Neither calculated nor measured, every value below is a machine-learned model's estimate of what the named method would find. Some random noise has been added.

The surrogate r2SCAN segregation energy (best interface site versus semiconductor bulk, negative values favour pile-up) for CoSi₂ on Si(111) with substitutional nitrogen on the Si site at the interface (remark: an idealized interface) is about -0.4 eV.
What does surrogate r2SCAN+rVV10 give for the relaxed work of adhesion of Ir(111)/Nb₂O₅(110) with 8.2e14 atoms/cm² of hydrogen between film and substrate (remark: this method failed a lab check: a work of adhesion's change between two substrates)? 1.2 J/m^2.
For the binding energy E$_{b}$ (neutral defects, positive = bound) for Ag on Si's site next to interstitial Ni in zinc-blende SiGe (F-43m, an ordered alloy), the surrogate HSE06 value is 1.63 eV.
At the surrogate HSE06 level, the association energy for neutral pair from neutral constituents (energy released on pairing) for Se on S's site next to interstitial Fe in zinc-blende ZnS (F-43m) is 1.1 eV.
The surrogate HSE06 number for the full dissociation energy (cost of separating the cluster into a vacancy and individual dopants, all neutral) of a vacant site bordered by two Be and two In in substitutional positions in diamond-cubic Ge (Fd-3m) is about 3.28 eV.
The surrogate HSE06 data give the complex binding energy for neutral defects (positive if bound) for the molybdenum–bismuth complex (Moᵢ–Bi(B)) in zinc-blende BAs as -0.17 eV.
The surrogate HSE06 result for the binding energy (neutral defects, positive = bound) of a vacancy of Hf next to Br on O's site in HfZrO4 (Pc, an ordered alloy) is 6.3 eV.
For reference, the surrogate r2SCAN interface segregation energy (referenced to the dopant inside the semiconductor, negative if the best interface site attracts it) for the ScGe (CrB type)/SiGe(110) interface with an interstitial copper atom (remark: an idealized interface) is about -1.20 eV.
The work of separation (relaxed separated slabs minus the joined interface, per unit area, with the impurity on its preferred side) for the NiAl(110)/MoSi₂(001) junction incorporating fluorine impurities at 1.3e15 cm⁻² (remark: this method has passed no lab check, and failed one on pairs that react), according to surrogate r2SCAN+rVV10, is about 1.0 J/m^2.
